Crystal; Space group; Method; Result
ZrPd8Cu2; C2/m; ML-r2SCAN; −ε_1/ε_2 at 633 nm 0.25
PuPdC2 (plutonium palladium carbide); Amm2, orthorhombic; ML-r2SCAN; mean atomic volume 14.0 Å3/atom